Surrogate-model predictions

rutile SnO2 in P42/mnm, nearest-neighbour pair of the F_O substitutional defect and interstitial Fe
functional: ML-estimated HSE06
remark: shallow levels aren't counted
transition level above valence band (+2/+1): 2.18 eV